## ScCrBC (space group P63mc), (11-20) face
ML-r2SCAN results
adsorption energy of N by r2SCAN: -2.29 eV

## La2Pt4Ga3Si (space group P-4m2)
ML-r2SCAN results
shear modulus: 27.6 GPa